Estimates, from a fitted model

ML-estimated highest optical phonon frequency [cm⁻¹]:
LiAlS2 466
Hf0.71Ti0.29SiO4 1037
Al2VS4 501
Cu9V2Sn6S10 377
Ba0.8Sr0.2LiAl3N4 850
K3B7O12 1535
Na2La3AlPdS8 432
Sn2GaI7 175
F9S4 798
Ge3ZrS4Te 338
GeAg2CdSe4 279
Ge0.81Sn0.19 280
BaH3C2O6 2829
NdAl3B4S12 904
RbAs(TeS3)3 434
LaAsSe4 281
Sn6Si5 381
Yb3MgCl2 197
Lu2CBr1.4Cl0.6 565
CoMn3O8Rb2 689
NaSZrN 513
NbP2 453
SnS3 441
TaMn0.92Cd0.08Te2 233